Machine-learning estimates, not calculations

TlCl(110) [Pm-3m] covered by TiGe2(111) [Fddd]
functional: ML-predicted r²SCAN+rVV10
remark: this method failed a lab check: work of separation
work of separation: 0.38 J/m²

BaNb4O6(100) [P4/mmm] covered by PdCu3(100) [Pm-3m]
functional: ML-predicted r²SCAN+rVV10
work of separation: 2.64 J/m²

WO2(100) (tugarinovite type)/Zn(0001) interface
functional: ML-predicted r²SCAN+rVV10
remark: this method has passed no lab check, and failed one on pairs that react
work of separation: 0.79 J/m²

Pm-3m LaPb3(110) on Pmc21 ScAlN2(010) [wurtzite (10-10)]
functional: ML-predicted r²SCAN+rVV10
remark: this method failed a lab check: work of separation
work of separation: 1.64 J/m²

Nb3Se4(10-10) [P63/m] covered by PrH2(110) [Fm-3m]
functional: ML-predicted r²SCAN+rVV10
work of separation: 1.42 J/m²

InTaO4(110) [P2/c] covered by NbB(010) [Cmcm]
functional: ML-predicted r²SCAN+rVV10
remark: this method failed a lab check: work of separation
work of separation: 2.71 J/m²

Os(0001) [P63/mmc] covered by WSi2(101) [I4/mmm]
functional: ML-predicted r²SCAN+rVV10
work of separation: 4.58 J/m²

C2/c Pd5B2(100) on I4/mcm Mo5Si3(101)
functional: ML-predicted r²SCAN+rVV10
work of separation: 4.03 J/m²

Ti3AlC2(0001) [P63/mmc] covered by RuO2(101) [P42/mnm]
functional: ML-predicted r²SCAN+rVV10
work of separation: 5.68 J/m²

Pm-3m CoAl(110) on P63/mmc Tl(10-10)
functional: ML-predicted r²SCAN+rVV10
work of separation: 1.63 J/m²

CuI(110) [F-43m] covered by FeCo(110) [Pm-3m]
functional: ML-predicted r²SCAN+rVV10
remark: this method failed a lab check: work of separation
work of separation: 1.53 J/m²

WC(10-10) [P-6m2] covered by NbN(10-12) [P-6m2]
functional: ML-predicted r²SCAN+rVV10
work of separation: 4.77 J/m²